# Learned estimates of DFT results for materials that may not exist (not calculations)

With ML-r2SCAN meta-GGA, we obtain for an ordered Na0.5K0.5O(0001) slab (R-3m) an IP of 1.80 eV.